Machine-learning estimates, not calculations

Crystal, Case, Functional, Migration enthalpy [eV]
monoclinic ZrO2, interstitial Re atom in the +4 charge state, ML-predicted HSE06, 2.66